Compound; Symmetry; Case; Functional; Remark; E_vac − E_VBM [eV]
(4̄11) triclinic CaLu₅Sc₅SiO₁₈ surface; P1̄, no. 2; from the bulk band edges; ML-HSE06; -; 7.0
(32̄1̄2) rhombohedral Mg₄GaCo₃O₁₀ surface; R3, no. 146; from the bulk band edges; ML-HSE06; -; 7.2
Cs3HoCl6; P21/c; (001) surface, from the bulk band edges; ML-r2SCAN+rVV10; 4f levels left out; 6.7
(102) tetragonal Ni₆SiO₈ surface; P4₃2₁2, no. 96; from the bulk band edges; ML-HSE06; -; 6.3
(101̄4) rhombohedral AgSmS₂ surface; R3̄m, no. 166; from the bulk band edges; ML-r2SCAN+rVV10; 4f levels left out; 5.3
(101̄0) hexagonal SrAs₂O₆ surface; P6₃/mcm, no. 193; from the bulk band edges; ML-HSE06; -; 9.1
Al2SiS; I-42d; (110) surface, from the bulk band edges; ML-r2SCAN; -; 5.4
(001) monoclinic K₂Mn₃Se₄ surface; P2/c, no. 13; from the bulk band edges; ML-r2SCAN; -; 4.6
Rb2O2·8H2O; C2/c; (100) surface, from the bulk band edges; ML-r2SCAN+rVV10; -; 4.7
Sr5P3F; I4/mcm; (112) surface, from the bulk band edges; ML-HSE06; -; 2.3
(110) tetragonal Ga₂SiPo surface; I4̄2d, no. 122; from the bulk band edges; ML-r2SCAN+rVV10; -; 4.7
(011̄2) rhombohedral HgCd₄Se₅ surface; R3m, no. 160; from the bulk band edges; ML-r2SCAN+rVV10; -; 5.8